# Neural-network predictions (not calculations)

crystal & space group & system & functional & remark & acceptor ionization energy (0/1-) [eV] \\
\hline
ScAuSn & F-43m & Al on Sn's site & ML-DFT-HSE06 & further charges may be stable & 0.01 \\
dicalcium stannate (Ca2SnO4) & C222 & C_O & ML-DFT-HSE06 & further charges may be stable & 3.24 \\
Ba2Zr7S16 & R-3 & Ba_Zr & ML-DFT-HSE06 & further charges may be stable & 0.43 \\
Ag2HgGeTe3S & Cm & V_Te & ML-DFT-HSE06 & further charges may be stable & 0.47 \\
LaSmSiO5 & P-1 & interstitial Cu & ML-r2SCAN+rVV10 with HSE06 band edges & further charges may be stable; 4f levels left out & 4.61 \\
CuMnGaO4 & P4122 & Ir_Cu & ML-r2SCAN with HSE06 band edges & further charges may be stable & 1.36 \\
disodium selenide (Na2Se) & Fm-3m & N_Se & ML-DFT-HSE06 & further charges may be stable & 2.46 \\
WMoS4 & Cmm2 & V_W & ML-r2SCAN+rVV10 with HSE06 band edges & further charges may be stable & 0.37 \\
Ag2HgSiTe3S & Cm & V_Ag & ML-r2SCAN+rVV10 with HSE06 band edges & further charges may be stable & 0.02 \\
Sr2ZnO3 & Pnma & Li_Zn & ML-DD-RSH-CAM & further charges may be stable & 1.84 \\
Sr2SSe & P3m1 & Se vacancy & ML-DD-RSH-CAM & further charges may be stable & 4.04 \\
CsBF4 & Pnma & Si on B's site & ML-DFT-HSE06 & further charges may be stable & 7.73 \\
scandium sesquisulfide (Sc2S3) & P-1 & P_S & ML-DD-RSH-CAM & further charges may be stable & 1.00 \\
AlNiAs3P4 & C2221 & S_P & ML-r2SCAN with HSE06 band edges & further charges may be stable & 0.75 \\
BaZn(BO3)F & P-6 & N_O & ML-r2SCAN with HSE06 band edges & further charges may be stable & 2.75 \\
strontium metavanadate (SrV2O6) & C2/m & Sr_V & ML-DFT-HSE06 & further charges may be stable & 2.58 \\